Estimated by a model fitted to DFT

[ML-predicted r²SCAN+rVV10] MgO(100) on a cubic SrZrO3(100) substrate: work of separation = 1.9 J/m²
[ML-predicted r²SCAN+rVV10] ScPt3(100) on a PbS(100) substrate (remark: this method failed a lab check: work of separation): work of separation = 1.9 J/m²
[ML-predicted r²SCAN+rVV10] Al(001) on BN(110) (zinc blende structure) (remark: this method failed its lab check): work of separation = 1.2 J/m²
[ML-predicted r²SCAN+rVV10] Pt6Si5(001) on a ZnV2O6(001) substrate (remark: this method failed a lab check: work of separation): work of separation = 0.9 J/m²
[ML-predicted r²SCAN+rVV10] FePd(101) on a NaScO2(10-14) substrate (remark: this method failed a lab check: work of separation): work of separation = 0.8 J/m²
[ML-predicted r²SCAN+rVV10] CuPd(110) on MnP-structured PdSi(111) (remark: this method has passed no lab check, and failed one on pairs that react): work of separation = 3.1 J/m²
[ML-predicted r²SCAN+rVV10] Y2C3(100) on a Bi2OS2(001) substrate (remark: this method failed a lab check: work of separation): work of separation = 1.9 J/m²
[ML-predicted r²SCAN+rVV10] SrP(10-10) on a ZnGa2O4(110) substrate: work of separation = 1.9 J/m²
[ML-predicted r²SCAN+rVV10] P63mc CdSe(0001)A on I-42d CuPN2(100): work of separation = 1.4 J/m²
[ML-predicted r²SCAN+rVV10] CuAu3(110) on a ZrPtGe(001) substrate: work of separation = 2.9 J/m²
[ML-predicted r²SCAN+rVV10] Nb2Se(001) on a GaSe(0001) (P63/mmc) substrate (remark: this method failed a lab check: work of separation): work of separation = 0.5 J/m²
[ML-predicted r²SCAN+rVV10] Sr(001) on fluorite-structured SrF2(110) (remark: this method failed a lab check: a work of adhesion's change between two substrates): work of separation = 0.5 J/m²
[ML-predicted r²SCAN+rVV10] IrO2(100) on a NaI(110) substrate (remark: this method failed a lab check: work of separation): work of separation = 1.1 J/m²
[ML-predicted r²SCAN+rVV10] HfB12(110) on a Cd(0001) substrate: work of separation = 1.8 J/m²
[ML-predicted r²SCAN+rVV10] Ibam Ti6Ge5(011) on I4/mcm Ta2Ni(101): work of separation = 4.1 J/m²
[ML-predicted r²SCAN+rVV10] Sr3SnO(110) on a La2BiO2(101) substrate: work of separation = 1.3 J/m²
[ML-predicted r²SCAN+rVV10] MgAg(110) on a HfTe2(0001) substrate: work of separation = 0.8 J/m²
[ML-predicted r²SCAN+rVV10] TiSi2(010) (Cmcm) on a LaZn(110) substrate: work of separation = 2.7 J/m²
[ML-predicted r²SCAN+rVV10] HfIr3(111) on a Te2O5(001) substrate (remark: this method failed a lab check: work of separation): work of separation = 1.9 J/m²
[ML-predicted r²SCAN+rVV10] Ir(001) on rock salt-structured ScN(001) (remark: this method failed its lab check): work of separation = 2.3 J/m²
[ML-predicted r²SCAN+rVV10] VTc(100) on a cubic BN(110) substrate (remark: this method failed a lab check: work of separation): work of separation = 2.7 J/m²
[ML-predicted r²SCAN+rVV10] Pb(001) on V-ended cubic perovskite-structured SrVO3(001) (remark: this method has passed no lab check, and failed one on pairs that react): work of separation = 0.6 J/m²
[ML-predicted r²SCAN+rVV10] Pa(110) on a Mo2N(100) substrate: work of separation = 4.1 J/m²
[ML-predicted r²SCAN+rVV10] V2C(110) on an InGaSb2(100) [zincblende (110)] substrate (remark: this method failed a lab check: work of separation): work of separation = 3.2 J/m²
[ML-predicted r²SCAN+rVV10] Mn2Au(110) on a Nb(110) substrate: work of separation = 3.5 J/m²
[ML-predicted r²SCAN+rVV10] NiAl(110) on an InS(010) substrate (remark: this method failed a lab check: work of separation): work of separation = 1.6 J/m²
[ML-predicted r²SCAN+rVV10] TiN(001) on scheelite-structured SrMoO4(112) (remark: this method failed a lab check: a work of adhesion's change between two substrates): work of separation = 0.8 J/m²
[ML-predicted r²SCAN+rVV10] Sc2C(0001) on a MgPSe3(0001) substrate (remark: this method failed a lab check: work of separation): work of separation = 2.7 J/m²
[ML-predicted r²SCAN+rVV10] MoO3(100) on a Mg2Si(110) substrate: work of separation = 2.1 J/m²
[ML-predicted r²SCAN+rVV10] Ti3AlC2(0001) on a K3OI(100) substrate (remark: this method failed a lab check: work of separation): work of separation = 2.3 J/m²
[ML-predicted r²SCAN+rVV10] PtSn(10-10) on a LaOCl(001) substrate (remark: this method failed a lab check: work of separation): work of separation = 0.3 J/m²
[ML-predicted r²SCAN+rVV10] I41/amd Zr9S2(001) on Pnnm OsSb2(101) (remark: this method failed a lab check: work of separation): work of separation = 3.5 J/m²